Rough figures, taken from calculations and perturbed at random

compound & case & functional & remark & result \\
\hline
baddeleyite-type HfO2 & Ba_Hf-La_Hf complex & approximate HSE06 & the host may rearrange around Ba_Hf–La_Hf(0); the host may rearrange around Ba_Hf(0) & neutral binding energy 0.53 eV \\
α-quartz SiO2 & O vacancy paired with the O vacancy & approximate HSE06 & v_O–v_O(+2) may not be converged & binding energy of the +2 complex 0.9 eV \\